Properties predicted by machine learning for known or invented materials.

We ran ML-DD-r²SCANH on NbLi₃O₄ in Pmn2₁ and found that its DD-r2SCANH minimum direct gap minus fundamental gap is 0.113 eV.